Estimates, from a fitted model

For each compound: ML-estimated melting temperature [K]; ML-estimated enthalpy of formation [eV/atom]; ML-estimated highest phonon frequency [cm-1]
ZrSnP: 1600 -0.98 320
Ca0.08Pb0.92O1.968: 1300 -1.07 650
BrF6FeK2Pb: 870 -2.52 530
Co3Rh: 1700 -0.02 250
NdOs: 1800 -0.12 220
LiPb2Cl5: 720 -1.44 270
monoclinic AsPbSe3 (P2_1/c): 820 -0.28 260
CaSb: 1500 -1.03 210